Surrogate-model predictions

{"formula": "BaPd(010)/RbNdSe2(10-14)", "xc": "ML-r2SCAN+rVV10", "remark": "this method failed a lab check: work of separation", "separation work [J/m2]": 0.8}
{"formula": "P63/mmc Co(10-11) on P6/mmm NbB2(10-11)", "xc": "ML-r2SCAN+rVV10", "separation work [J/m2]": 3.8}
{"formula": "V2AlC(0001)/polar orthorhombic ZrO2(210)", "xc": "ML-r2SCAN+rVV10", "remark": "this method failed a lab check: work of separation", "separation work [J/m2]": 2.1}
{"formula": "Fm-3m PaN(111) on Pm-3m YbHg(111)", "xc": "ML-r2SCAN+rVV10", "separation work [J/m2]": 2.2}